Estimates, from a fitted model

# ML-estimated static dielectric constant; ML-estimated melting temperature [K]; ML-estimated thermal conductivity [W/mK]; ML-estimated enthalpy of formation [eV/at.]
Ge2NiO7Sr2 | 9.1, 1862, 2.51, -2.4
SmZrTaO6 | 30.1, 2365, 2.60, -3.6
MgGd2SnO6 | 16.8, 2326, 3.59, -3.2
Y2Sb2WCl2O8 | 19.8, 1305, 1.29, -2.5
Sr5Ta2.7Nb1.3O15 | 33.8, 2045, 1.47, -3.3
Sr2AsClO4 (Pbcm) | 9.1, 1714, 1.96, -2.7
NiRe2O4 | 13.1, 1597, 4.89, -1.4
B2Si4Mg3O14 | 6.7, 1667, 4.28, -3.1
BaSr4Nb4O15 | 53, 1811, 1.29, -3.2
B0.99Fe0.01HO2 | 4.59, 598, 5.2, -2.0
Pb3SrSb2O9 | 34.0, 1441, 1.26, -1.7
Sc0.58Fe1.42WO5 | 20.1, 1573, 2.61, -2.3
Ho2Se5O13 | 12.3, 958, 1.51, -1.7
Sr2NiAs2 | 15.7, 1455, 7.9, -1.0
Zn0.1Ni0.9F2 | 4.93, 1454, 6.2, -2.3
Dy3PdI9Cl2 | 6.6, 806, 0.61, -1.4
EuS6TaTi | 36.0, 1420, 1.77, -1.5
Rb5TiF9 | 7.3, 943, 1.02, -3.3
Dy3AuO6 | 14.6, 2172, 2.84, -3.0
PbZr0.13Ti0.87O3 | 117, 1384, 1.85, -2.5
Li3GdC3O9 | 7.8, 1101, 2.38, -2.3
SrGe2As2 | 21.5, 1217, 2.74, -0.54
InCoO3 | 15.6, 1810, 8.6, -1.6
Nd2GeO4(FO3) (P-1) | 11.6, 1522, 2.18, -2.7